a-Zn0.62Ta0.21Si0.17O1.485; ML-r2SCAN+rVV10 (remark: a learned potential made the glass); modulus of elasticity: 88 GPa
Mn2OIn (Fm-3m), In/O site exchange, charge: 0; ML-DFT (r2SCAN); E_f (close antisite pair): 3.04 eV
La2NLi (P63/mmc); ML-DFT (r2SCAN); bulk modulus B: 35.2 GPa
Cu(Ca) alloy at 500 K; ML-DFT (r2SCAN); Gibbs energy of GB segregation: -1.39 eV
Ge (I41/amd), dilute Bi solute; ML-DFT (r2SCAN); enthalpy of dissolution of the solute from its elemental form: 1.21 eV
TlSc5O6H6F12 (P-1), (010) face; ML-DFT (r2SCAN); surface energy γ: 0.44 J m⁻²
β-Al1.25In0.25Ga0.5O3/β-Al0.5In0.25Ga1.25O3 on β-Ga2O3(001); an ML model of a dielectric-dependent hybrid + SOC (remark: this method failed a lab check); band offset CBM(β-Al0.5In0.25Ga1.25O3) − CBM(β-Al1.25In0.25Ga0.5O3): -0.46 eV
amorphous Mg72Sr28 oxide; ML-r2SCAN+rVV10 (remark: a learned potential made the glass); mass per unit volume: 3.50 g/cm^3
CoB(001)/hexagonal BN(0001) contact; ML-r2SCAN+rVV10 with HSE06 band edges (remark: this method failed a lab check); n-SBH: 2.96 eV
MgB2(10-11) on an InGaAs2(112) [zincblende (110)] substrate; ML-r2SCAN+rVV10 (remark: this method failed a lab check); work of separation per unit area: 1.34 J m⁻²
TiCaGeO5 (C2/c), Ti/O site exchange, charge: 0; ML-DFT (r2SCAN); E_f (close antisite pair): 8.29 eV
Ga2(CN2)3 (P-1); ML-HSE06, on the structure from r2SCAN; HSE06 electronic dielectric constant: 3.81
ZnRhHf2 (P4/mmm); ML-DFT (r2SCAN); bulk modulus B: 151 GPa
Co(0001) contact to Bi2Te3 monolayer; ML-r2SCAN+rVV10 with HSE06 band edges (remark: this method failed a lab check); n-SBH: -0.82 eV
Bi(0001)/fluorite-structured ThO2(110); ML-r2SCAN+rVV10 with HSE06 band edges; n-SBH: 4.27 eV
IrMnTiSi (F-43m), (110) face, from the bulk band edges; ML-DFT (r2SCAN); VBM depth below vacuum: 4.18 eV